# Surrogate-model predictions for possibly hypothetical materials (not calculations)

According to ML-r²SCAN+rVV10 with HSE06 band edges, monolayer h-BN on Co(10-10) (remark: this method failed a lab check) has an n-type Schottky barrier of 2.43 eV.

According to ML-r²SCAN+rVV10 with HSE06 band edges, 1L MoS₂/TiC(100) (remark: this method failed a lab check) has an n-type Schottky barrier of 0.49 eV.

According to ML-r²SCAN+rVV10 with HSE06 band edges, 1L MoS₂/Ti₃C₂Cl₂ (remark: this method failed a lab check) has an n-type Schottky barrier of 0.47 eV.

At the ML-r²SCAN+rVV10 with HSE06 band edges level, monolayer MoSe2 on Ti(11-20) (remark: this method failed a lab check) shows an n-type Schottky barrier of 1.02 eV.